Values estimated by a neural network (not simulated directly):

CoSiSb [P4/nmm] / ML-r2SCAN+rVV10 / formation energy -0.09 eV per atom
Ba2HfO6Sn [C2/c] / ML-DFT-r2SCAN / formation energy -3.05 eV per atom